Learned estimates of DFT results for materials that may not exist (not simulated directly)

ML-HSE06 run on Al4GeSb2Te [I-42m] finished: predicted E_g = 1.52 eV